Rough figures, taken from calculations and perturbed at random.

Here the VBM of Mo0.75W0.25Te2 relative to WSeTe for WSeTe on Mo0.75W0.25Te2 (remark: this method failed a lab check: barrier for holes) is given by approximate r2SCAN+rVV10 with HSE06 band edges as -0.86 eV.
For a bilayer with MoSi2N4 on top of MgAl2Se4 (remark: this method failed a lab check: barrier for holes), the VBM of MgAl2Se4 relative to MoSi2N4 expected from approximate r2SCAN+rVV10 with HSE06 band edges is 1.0 eV.
We consider a bilayer with germanium diiodide on top of tin monosulfide (remark: this method failed a lab check: barrier for holes), for which the approximate r2SCAN+rVV10 with HSE06 band edges VBM of SnS relative to GeI2 is about 1.52 eV.
As for a bilayer with BiITe on top of molybdenum diselenide (remark: this method failed a lab check: barrier for holes), the VBM of MoSe2 relative to BiITe with approximate r2SCAN+rVV10 with HSE06 band edges comes out at about 0.66 eV.
If approximate r2SCAN+rVV10 with HSE06 band edges is used for a bilayer with tungsten ditelluride on top of WSTe (remark: this method failed a lab check: barrier for holes), the resulting VBM of WSTe relative to WTe2 is about 0.01 eV.
According to approximate r2SCAN+rVV10 with HSE06 band edges, the VBM of HfSSe relative to PdS2 for a bilayer with palladium disulfide on top of HfSSe (remark: this method failed a lab check: barrier for holes) equals 0.32 eV.
The VBM of WS2 relative to PdS2 obtained with approximate r2SCAN+rVV10 with HSE06 band edges for a bilayer with palladium disulfide on top of tungsten disulfide (remark: this method failed a lab check: barrier for holes) is about 0.45 eV.
Evaluating the VBM of Mo0.75W0.25S2 relative to GaTe for a bilayer with gallium telluride on top of Mo0.75W0.25S2 (remark: this method failed a lab check: barrier for holes) with approximate r2SCAN+rVV10 with HSE06 band edges gives -0.36 eV.
Method: approximate r2SCAN+rVV10 with HSE06 band edges; property: VBM of MgPSe3 relative to WS2; structure: a bilayer with tungsten disulfide on top of MgPSe3 (remark: this method failed a lab check: barrier for holes); value: about -0.78 eV.
Applied to a bilayer with Mo0.25W0.75Se2 on top of tungsten disulfide (remark: this method failed a lab check: barrier for holes), approximate r2SCAN+rVV10 with HSE06 band edges gives the VBM of WS2 relative to Mo0.25W0.75Se2 as -0.2 eV.
